ML-r2SCAN with HSE06's shift predicts that amorphous Ta<sub>14</sub>Ge<sub>43</sub>As<sub>26</sub>Se<sub>17</sub> (remark: a learned potential made the glass; this method failed a lab check) has a predicted Tauc gap of 0.92 eV. ML-r2SCAN meta-GGA gives the (100) surface of defect chalcopyrite Al<sub>2</sub>HgS<sub>4</sub> an ionization potential of 6.64 eV. ML-r2SCAN meta-GGA gives the potassium thallium indium sulfide KTl<sub>6</sub>In<sub>7</sub>S<sub>14</sub> (No. 148) (300 K) a κ<sub>L</sub> (isotopically pure) of 0.70 W/(m·K). ML-r2SCAN with HSE06 band edges predicts that N<sub>O</sub> in calcium rhenium oxide CaRe<sub>2</sub>O<sub>8</sub> (No. 156) (remark: further charges may be stable) has an ε(0/−) − E<sub>v</sub> of 2.70 eV. ML-r2SCAN+rVV10 gives Pd<sub>23</sub>CoGe<sub>8</sub>O<sub>32</sub> (No. 8) an enthalpy of formation of -0.97 eV per atom. ML-HSE06 hybrid DFT gives Fe<sub>Be</sub> in magnesium beryllium fluoride MgBe<sub>2</sub>F<sub>6</sub> (No. 15) (remark: further charges may be stable) an ε(0/−) − E<sub>v</sub> of 7.85 eV. ML-r2SCAN meta-GGA gives V<sub>Ag</sub><sup>0</sup> in intermetallic Ag<sub>7</sub>Zn<sub>2</sub>Al<sub>2</sub> (No. 44) (Ag-rich chemical potentials) a defect formation enthalpy ΔH<sub>f</sub> of 0.48 eV. ML-r2SCAN+rVV10 predicts that URbCl5 (P21/m) has a predicted bandgap of 1.00 eV. ML-r2SCAN+D3 predicts that amorphous Ge62Se31S7 (remark: a learned potential made the glass) has a predicted band gap (tail states excluded) of 1.30 eV. ML-HSE06+SOC predicts that the Si<sub>1−x</sub>Ge<sub>x</sub> (x = 0.6875)–Si<sub>0.78125</sub>Ge<sub>0.125</sub>Sn<sub>0.09375</sub> heterointerface on Si<sub>0.5</sub>Ge<sub>0.5</sub>(001) (remark: this method failed a lab check) has a conduction-band offset (second layer minus the first layer) of -0.26 eV. ML-DD-RSH-CAM gives Hf on Lu's site in LuO(OH) (P21/m) (remark: further charges may be stable) an ε(0/−) − E<sub>v</sub> of 6.83 eV. ML-r2SCAN+U+rVV10 gives KPuCl5 (010) (C2/c) (from the bulk band edges) an ionization potential of 7.17 eV. ML-r2SCAN+rVV10 gives PtTe/1L-MoSe<sub>2</sub> an unrelaxed separation energy per unit area of 0.33 J/m^2. ML-r2SCAN with HSE06 band edges predicts that the HfSi<sub>2</sub>/4H-SiC(000-1) metal-semiconductor junction (remark: this method failed a lab check) has an E<sub>c</sub> − E<sub>F</sub> at the interface of 1.66 eV. ML-r2SCAN with HSE06 band edges predicts that Mn<sub>Ti</sub> in titanium oxide TiO<sub>2</sub> (No. 61) (under the most favorable growth conditions for the defect) (remark: further charges may be stable) has a defect formation energy with E<sub>F</sub> halfway between the VBM and CBM of 0.14 eV. ML-r2SCAN meta-GGA predicts that CoGa3 on diamond(001) has an interface energy of 3.94 J/m^2.